# Predictions of a model fitted to DFT for known or invented materials

formula	symmetry	theory	result
Hf₅Ni₉Ge₂RhC₂	P-3m1, trigonal	ML-r²SCAN	ε2 at 1 eV excluding the intraband (Drude) term 34.2
Ni₂Cu₃Ga₈	Cmmm, orthorhombic	ML-r²SCAN	ρλ product along the least favorable axis 12.3 ×10⁻¹⁶ Ω m²